ML-BEEF-vdW, on RPBE's structures gives Ag3Sb (001) in Pmmn, #59 an adsorption energy of S by BEEF-vdW of -0.2 eV.
ML-hybrid DFT (HSE06) predicts that C12H12Cl4N2Ru in P-1, #2 has a predicted band gap of 2.9 eV.
ML-DFT (r2SCAN) gives K2AgAuH6 in I4/mmm a mean lattice thermal conductivity with one isotope of each element at 300 K by the Boltzmann equation in r2SCAN of 1.8 W/(m K).
ML-r2SCAN+rVV10 predicts that Tl4O6F in P-43m, #215 has a predicted band gap of 0.0 eV.
ML-OFR2 predicts that La6Ir3In in P63mc has a predicted band gap of 0.0 eV.
ML-hybrid DFT (HSE06) predicts that cesium tetrafluoroarsenate(III) in P21, #4 has an electronic permittivity of 2.1.
ML-r2SCAN+rVV10 predicts that amorphous Ge25Se64Te11 (remark: a learned potential made the glass) has a formation energy of -0.1 eV/atom.
ML-RPBE predicts that Nb3Si (100) in Pm-3n, #223 has an adsorption energy of OH by RPBE of -1.6 eV.
ML-DFT (r2SCAN) predicts that RaCu2SnS4 in P3121, #152 (remark: without LO-TO splitting) has a top optical phonon of 350 cm-1.
ML-DFT (r2SCAN) gives Ge7S8 in Imm2, #44 a mean lattice thermal conductivity with one isotope of each element at 300 K by the Boltzmann equation in r2SCAN of 2.4 W/(m K).
ML-DFT (r2SCAN) predicts that amorphous 36.1La2O3–50.3ZrO2–13.6HfO2 (mol%) (remark: a learned potential made the glass) has a static dielectric constant of 25.
ML-DFT (r2SCAN) gives Bi(SO3)Br in P-42m (remark: without LO-TO splitting) a top optical phonon of 1021 cm-1.
ML-DFT (r2SCAN) gives La2Ni4Ba3P in Cm, #8 a bulk modulus of 26 GPa.
ML-DFT (r2SCAN) gives the Na impurity in Ag at T = 750 K a free energy of segregation to grain boundaries of -0.2 eV.
ML-DFT (r2SCAN) predicts that Nb3Al4ZnCr2 in I4/mmm has a bulk modulus of 135 GPa.
ML-HSE06 with spin–orbit coupling predicts that AlAs0.3125Sb0.6875/In0.6875Ga0.3125As0.4375Sb0.5625 on In0.25Ga0.75As(110) (remark: this method failed a lab check) has a hole barrier from the first layer into the second of -0.6 eV.
ML-DFT (r2SCAN) gives Hf6Zr6Sc3N4 in P21/m a phonon-limited resistivity at 300 K of 107 μΩ cm.
ML-DFT (r2SCAN) gives a dilute Al impurity in bcc chromium a heat of solution from its element of -0.4 eV.
ML-DFT (r2SCAN) gives crystalline Nb3Ir on top of a-ZrO2, interfacial oxygen 2 nm⁻² (remark: a learned potential made the glass) a unrelaxed work of separation of 3.8 J/m².
ML-DFT (r2SCAN) gives Hf3NbMn4 in I4/mmm, #139 an energy of formation of 0.0 eV/atom.
ML-HSE06 with spin–orbit coupling predicts that the junction between Al0.75Ga0.25P and Al0.4375Ga0.5625As grown on GaAs(001) (remark: this method failed a lab check) has an electron barrier from the first layer into the second of 0.6 eV.
ML-r2SCAN+rVV10 gives Na2SnS3 (111) in Cc, #9 a surface energy of 0.4 J/m2.
ML-HSE06 with spin–orbit coupling gives the junction between Zn0.25Cd0.75Se and Hg0.6875Mg0.3125S grown on Hg0.0625Zn0.9375Te(001) (remark: this method failed a lab check) an electron barrier from the first layer into the second of -0.5 eV.
ML-RPBE predicts that Co4Ga (10-12) in R-3m, #166 has an adsorption energy of H by RPBE of -0.5 eV.
ML-hybrid DFT (HSE06) gives Be5O2N2 (10-13) in P63/mmc, #194 (from the bulk band edges) an ionization energy of 5.9 eV.
ML-r2SCAN+rVV10 gives magnesium selenide in P63mc, #186 (at 300 K) an isotopically pure lattice thermal conductivity of 25 W/(m K).
ML-DFT (r2SCAN) gives MgBe16CuNi8 in R-3m, #166 a bulk modulus of 156 GPa.
ML-DFT (r2SCAN) gives Ta5VIr2 (112) in P-4m2, #115 an adsorption energy of Cl by r2SCAN of -2.7 eV.
ML-DFT (r2SCAN) predicts that K3WN3 in Cc, #9 has a mean electron mass of 0.8 m_e.
ML-r2SCAN+U and HSE06 predicts that Cs6K9Ti2W3F33 in Cm, #8 has a static permittivity of 7.
ML-hybrid DFT (HSE06) predicts that a Tm substitutional on Ni in BaNiO2 in Cmcm, #63 (remark: further charges may be stable; 4f levels left out) has a transition level above valence band (+1/0) of 1.7 eV.
ML-HSE06 with spin–orbit coupling predicts that the junction between In0.5Ga0.5As and In0.1875Ga0.8125Sb grown on In0.25Al0.75As(110) (remark: this method failed a lab check) has a hole barrier from the first layer into the second of -1.0 eV.